Within ML-DFT-r2SCAN, Sn3SiO8 (P3221) is found to have a bulk modulus of 19.1 GPa. The (0001) surface of Hf2TaC3 (P-3m1) was studied in ML-DFT-r2SCAN, where its surface energy equals 3.70 J/m2.